SrMnH2Cl2O2 in P-1; ML-HSE; estimated band gap: 5.05 eV
NSc4Si2 in No. 139; ML-HSE; estimated band gap: 0.00 eV
F5FrRb4 in No. 12; ML-HSE; estimated band gap: 7.14 eV
As3Ga5SSe2 in No. 25; ML-HSE; estimated band gap: 1.64 eV
AsCd8InS6Se3 in No. 3; ML-G0W0 with spin-orbit coupling; estimated band gap: 1.46 eV
Na3Ni2O6V in No. 193; ML-HSE; estimated band gap: 2.59 eV
Al4Nb3O16Ta in No. 6; ML-HSE; estimated band gap: 4.43 eV
N2SSr4 in No. 63; ML-QSGW; estimated band gap: 2.17 eV
H4KRbZn in No. 11; ML-HSE; estimated band gap: 5.21 eV
As3GaGeMg in No. 9; ML-G0W0 with spin-orbit coupling; estimated band gap: 1.36 eV
C15H14INO in No. 4; ML-HSE; estimated band gap: 3.95 eV
CuMn2Nd3Se6 in No. 15; ML-HSE (remark: 4f levels left out); estimated band gap: 1.75 eV
S3Se3Y4 in No. 160; ML-HSE06+D3; estimated band gap: 2.51 eV
Co2Cu2Hf3Sb4 in No. 115; ML-HSE; estimated band gap: 0.27 eV
MgNiZrO4 in P21/c; ML-HSE; estimated band gap: 4.68 eV
CScTi3 in No. 221; ML-HSE; estimated band gap: 0.00 eV
Cu2LiN9RaSi4Sn2 in No. 2; ML-DD-r2SCANH with spin-orbit coupling; estimated band gap: 2.84 eV
Ag5SbO5 in C2/m; ML-HSE; estimated band gap: 0.88 eV
Br6Cs3Sn in No. 2; ML-HSE; estimated band gap: 1.15 eV
Cd2Si2SbP3 in P2221; ML-HSE; estimated band gap: 1.52 eV
Li2PaRb2S4 in No. 107; ML-HSE; estimated band gap: 2.46 eV
Ni3Se8Sn4 in No. 12; ML-HSE; estimated band gap: 0.00 eV
GeSe3Tl in No. 60; ML-HSE; estimated band gap: 1.68 eV
Ra2Pt(CO3)2 in C2/m; ML-HSE; estimated band gap: 2.78 eV
Mg12Cd11GeSe24 in Pm; ML-HSEsol; estimated band gap: 1.58 eV
Co2NiSe4 in No. 227; ML-HSE; estimated band gap: 0.00 eV
GeK2O21S6 in No. 147; ML-HSE; estimated band gap: 6.14 eV
AuGe2In3Li2Ti3 in No. 119; ML-GW (G0W0@r2SCAN); estimated band gap: 0.55 eV
Al35N36Nb in No. 156; ML-HSE; estimated band gap: 1.81 eV
GaInPSb in No. 25; ML-HSE; estimated band gap: 0.32 eV
AsCu3O4 in No. 215; ML-HSE; estimated band gap: 0.00 eV
RaMn2O5 in Cmce; ML-HSE; estimated band gap: 3.20 eV